Properties predicted by machine learning for possibly hypothetical materials (not calculations):

formula; space group; theory; remark; result
V₄Ag₂SrO₁₂; P4/nbm; ML-DFT (r2SCAN); -; bulk modulus 61 GPa
β-Al₁.₂₅In₀.₂₅Ga₀.₅O₃/β-Al₁.₂₅In₀.₅Ga₀.₂₅O₃ heterojunction on a (010) β-Ga₂O₃ substrate; -; an ML model of a dielectric-dependent hybrid + spin-orbit coupling; this method failed a lab check; electron barrier from the first layer into the second -0.35 eV
NaLi₂Br₃O₉; P2₁/c; ML-DFT (r2SCAN); -; mean electron mass 4.9 m_e
C₂₄H₃₂O₅; P1; ML-r²SCAN+rVV10; -; energy of formation -0.21 eV/atom